Task: estimate the ML-r2SCAN with HSE06 band edges result for the Cu self-interstitial in rhombohedral CuI2La [#166] (remark: further charges may be stable).
Answer: E(0/−) - E_VBM 1.80 eV

Task: estimate the ML-DFT-HSE06 result for F at the S position in monoclinic BaPd2S4 [#11] (remark: further charges may be stable).
Answer: E(0/−) - E_VBM 0.85 eV

Q: What does ML-r2SCAN+rVV10 with HSE06 band edges give for Sn at the Zn position in cubic MnSe4Zn3 [#215] (remark: further charges may be stable)?
A: The E(0/−) - E_VBM is 2.38 eV.

Q: What does ML-r2SCAN with HSE06 band edges give for Zr at the Dy position in hexagonal CuDyO2 [#176] (remark: further charges may be stable; 4f levels left out)?
A: The E(0/−) - E_VBM is 2.86 eV.

Task: estimate the ML-r2SCAN+rVV10 with HSE06 band edges result for Li at the Mg position in orthorhombic ordered MgTe0.75S0.25 [#31] (remark: further charges may be stable).
Answer: E(0/−) - E_VBM 0.86 eV

Task: estimate the ML-DD-RSH-CAM result for Li on Ca's site in CaSc2TiO6 [R3] (remark: further charges may be stable).
Answer: E(0/−) - E_VBM 1.89 eV

Task: estimate the ML-DFT-HSE06 result for Li on Zn's site in ZnAlON [Pmc21] (remark: further charges may be stable).
Answer: E(0/−) - E_VBM 1.04 eV

Task: estimate the ML-r2SCAN+rVV10 with HSE06 band edges result for Cl at the Se position in hexagonal ordered W0.875Mo0.125Se2 [#187] (remark: further charges may be stable).
Answer: E(0/−) - E_VBM 1.48 eV